- amorphous Ta<sub>0.7</sub>Al<sub>0.3</sub>O<sub>2.2</sub> on top of 4H-SiC: ML-r²SCAN with hybrid band edges (remark: a learned potential made the glass; this method failed a lab check) conduction band offset (insulator relative to the semiconductor) 0.43 eV
- Sb1 Sn3 Zn4 [Pm]: ML-DFT (r2SCAN) modulus of rigidity 19.9 GPa
- Bi1 Rh1 Sr3 [C2/m]: ML-r²SCAN+rVV10 modulus of rigidity 13.8 GPa
- CaLaAl2Si4Pt2 [P-6m2]: ML-DFT (r2SCAN) incompressibility 107 GPa
- Lu2 Mo1 O6 [P4<sub>2</sub>/mnm]: ML-r²SCAN+rVV10 modulus of rigidity 83 GPa
- amorphous SiO2/HfO2 with an oxide layer of 50% B and 50% W: ML-DFT (r2SCAN) (remark: a learned potential made the glass; this method failed a lab check; the HfO2 is largely crystalline) gate threshold voltage shift -0.211 V
- Ce1 Rh3 [Pm-3m]: ML-PBEsol+SOC electrical resistivity at 300 K 13.2 uOhm cm
- B2 O5 Si1 [R-3], temperature: 300 K: ML-DFT (r2SCAN) phonon thermal conductivity of the isotopically pure crystal 9.5 W m-1 K-1